Approximate values from a learned model for possibly hypothetical materials:

## crystalline RuZrC2 on amorphous HfO2 with 2 O/nm² between them
ML-r2SCAN results
remark: a learned potential made the glass; this method failed a lab check
EWF: 3.90 eV

## RuRe gate on a-Al2O3
ML-r2SCAN results
remark: a learned potential made the glass; this method failed a lab check
EWF: 4.40 eV

## largely disordered Pb on amorphous HfSiO4
ML-r2SCAN results
remark: a learned potential made the glass; this method failed a lab check
EWF: 4.22 eV

## largely disordered LaRe gate on a-Al2O3, with 7 O/nm² at the interface
ML-r2SCAN results
remark: a learned potential made the glass; this method failed a lab check
EWF: 3.00 eV

## crystalline TaAlN2 gate on a-Al2O3, with 7 O/nm² at the interface
ML-r2SCAN results
remark: a learned potential made the glass; this method failed a lab check
EWF: 4.74 eV

## crystalline ZrC gate on a-SiO2
ML-r2SCAN results
remark: a learned potential made the glass; this method failed a lab check
EWF: 4.08 eV

## HfTa gate on a-ZrO2
ML-r2SCAN results
remark: a learned potential made the glass; this method failed a lab check
EWF: 3.75 eV

## crystalline CuRh gate on a-SiO2
ML-r2SCAN results
remark: a learned potential made the glass; this method failed a lab check
EWF: 4.77 eV

## crystalline NbZrN2 gate on a-Al2O3
ML-r2SCAN results
remark: a learned potential made the glass; this method failed a lab check
EWF: 4.08 eV

## crystalline HfWC2 gate on a-HfO2, with 2 O/nm² at the interface
ML-r2SCAN results
remark: a learned potential made the glass; this method failed a lab check
EWF: 4.67 eV

## Tc3Re on amorphous ZrO2
ML-r2SCAN results
remark: a learned potential made the glass; this method failed a lab check
EWF: 4.21 eV

## Ni3Cu gate on a-HfO2
ML-r2SCAN results
remark: a learned potential made the glass; this method failed a lab check
EWF: 4.24 eV

## Ga3Mo gate on a-ZrO2, with 4.5 O/nm² at the interface
ML-r2SCAN results
remark: a learned potential made the glass; this method failed a lab check
EWF: 4.36 eV

## Zr3Pt gate on a-ZrO2, with 4.5 O/nm² at the interface
ML-r2SCAN results
remark: a learned potential made the glass; this method failed a lab check
EWF: 3.59 eV

## Ta3In gate on a-Al2O3
ML-r2SCAN results
remark: a learned potential made the glass; this method failed a lab check
EWF: 4.02 eV

## crystalline Ru3SiN4 gate on a-ZrO2, with 4.5 O/nm² at the interface
ML-r2SCAN results
remark: a learned potential made the glass; this method failed a lab check
EWF: 4.89 eV

## crystalline Zr3PdN4 on amorphous Al2O3 with 4.5 O/nm² between them
ML-r2SCAN results
remark: a learned potential made the glass; this method failed a lab check
EWF: 4.80 eV

## Os3Co gate on a-ZrO2
ML-r2SCAN results
remark: a learned potential made the glass; this method failed a lab check
EWF: 4.52 eV

## In3Pt gate on a-SiO2
ML-r2SCAN results
remark: a learned potential made the glass; this method failed a lab check
EWF: 3.99 eV

## Cu3Au on amorphous SiO2
ML-r2SCAN results
remark: a learned potential made the glass; this method failed a lab check
EWF: 4.29 eV

## Tl3Sc on amorphous ZrO2
ML-r2SCAN results
remark: a learned potential made the glass; this method failed a lab check
EWF: 3.62 eV

## crystalline Ir3Hf on amorphous HfO2
ML-r2SCAN results
remark: a learned potential made the glass; this method failed a lab check
EWF: 4.42 eV

## YZr on amorphous HfO2
ML-r2SCAN results
remark: a learned potential made the glass; this method failed a lab check
EWF: 3.31 eV

## Re3Sb gate on a-HfO2
ML-r2SCAN results
remark: a learned potential made the glass; this method failed a lab check
EWF: 4.50 eV

## crystalline Ru3Ir on amorphous ZrO2
ML-r2SCAN results
remark: a learned potential made the glass; this method failed a lab check
EWF: 4.67 eV

## AlY gate on a-Al2O3
ML-r2SCAN results
remark: a learned potential made the glass; this method failed a lab check
EWF: 3.44 eV

## largely disordered Zr3Rh on amorphous HfSiO4 with 4.5 O/nm² between them
ML-r2SCAN results
remark: a learned potential made the glass; this method failed a lab check
EWF: 3.91 eV

## crystalline Pt3Sr gate on a-ZrO2, with 4.5 O/nm² at the interface
ML-r2SCAN results
remark: a learned potential made the glass; this method failed a lab check
EWF: 4.88 eV

## W3Ni gate on a-Al2O3
ML-r2SCAN results
remark: a learned potential made the glass; this method failed a lab check
EWF: 4.14 eV

## crystalline Ru gate on a-HfSiO4, with 7 O/nm² at the interface
ML-r2SCAN results
remark: a learned potential made the glass; this method failed a lab check
EWF: 5.90 eV

## crystalline Ta3NbC4 gate on a-HfSiO4
ML-r2SCAN results
remark: a learned potential made the glass; this method failed a lab check
EWF: 4.32 eV

## PdW gate on a-HfO2
ML-r2SCAN results
remark: a learned potential made the glass; this method failed a lab check
EWF: 4.29 eV